(11-20) ZnK6S4 surface (P63mc)
functional: ML-r2SCAN+rVV10
surface energy: 0.4 J/m²

(0 0 1) Sb2TeSe2 surface (Pnma)
functional: ML-r²SCAN
surface energy: 0.1 J/m²